Estimates, from a fitted model

ML-estimated band gap [eV]:
Ga2Te2.27Se0.73 | 1.24
AuP2 (No. 14) | 1.01
As2BiKS6 | 1.78
Rb4CdP2 | 1.37
NaLaP2S6 | 3.22
Cs4Pb2Rh2Sr3Te8 | 0.84
Mg0.17Mn0.83SiN2 | 3.75
Cu2.214Zn0.935Si0.27Sn0.749Se4 | 1.17
K2TeSe10 | 1.62
Ni2S8Sc3Tl3 | 1.09
GaLi3P2 | 2.23
Gd2Sc6Mn4HgSe17 | 1.33
Sb1.99Ni0.01S3 | 1.69
AlSbH9C3Cl3 | 4.27
Ba3Sr2Ga8Ge3S23 | 3.38
Ge2Na2O6Zn | 4.35
BaI4Zn | 4.16
Hf0.07Ti0.93Se2 | 0.08
Te0.9Ni0.1 | 0.46
BaCr2Nd2O7 | 2.87
Er1.05Bi0.95Te3 | 0.25
In0.73Ga1.27HgSe4 | 1.80
MgGeP2 | 2.08
GeMn3O22Se6Sr5 | 3.57
ZnTlGaS3.3Se0.7 | 2.31
P-3m1 SnO1.83Te0.17 | 2.48
GeV4S7.94O0.06 | 0.37
Cs3P4PrSn3 | 0.97
FFeS | 1.77
Ce(CoS2)3 | 0.50
Sr0.14Pb0.86S | 1.12
Cs0.08Rb0.92Cd4Ga5S12 | 2.98